* amorphous Ge–As–Se–S (37 at.% Ge, 21 at.% As, 16 at.% Se and 26 at.% S): ML-HSE06 (remark: a learned potential made the glass) estimated gap without tail states 1.9 eV
* orthorhombic Cu2SiGePbSe4S2 (space group Imm2, no. 44), selenium vacancy: ML-HSE06 (remark: further charges may be stable) transition level above valence band (0/-1) 1.1 eV
* triclinic Hf2VNi2Br2O14 (space group P-1, no. 2), (01-1) face: ML-r2SCAN+U surface energy 0.6 J/m2
* Pt, dilute solid solution of barium: ML-r2SCAN heat of solution from its element 1.4 eV